Neural-network predictions for materials that may not exist:

Crystal, Space group, Functional, Interband part of Im ε(ω) at a photon energy of 0.5 eV
Sr3NiSn3Ge2, P-62m, ML-r²SCAN, 31.3
YPtEr, F-43m, ML-r²SCAN, 46
Cu2RhSr2, Cmmm, ML-r²SCAN, 29.9
CrVHf6, I4/mmm, ML-r²SCAN, 69
HfPtGa2, P4/mmm, ML-r²SCAN, 33.1
Pt2Ir4Ga12Y9, Fmm2, ML-r²SCAN, 60
TiTa4SiB2, I4/mcm, ML-r²SCAN, 54
PdMn2Ta3, P4/mmm, ML-r²SCAN, 52
La5SbTe4, I4/m, ML-r2SCAN+rVV10, 8.0
Pt2Pd3Ba8, Cmmm, ML-r²SCAN, 34.0
Ca3Al2Sb4, C2/m, ML-r2SCAN+rVV10, 0.64
SnGa2Ag8, Imm2, ML-r²SCAN, 101
Rh2NiBa2, Immm, ML-r²SCAN, 24.0
Bi2Pd2Sr, P4/nmm, ML-r²SCAN, 72
Al3SbTe4Pd8, R3, ML-r²SCAN, 53
GaZn12Ca3, P4/mmm, ML-r²SCAN, 114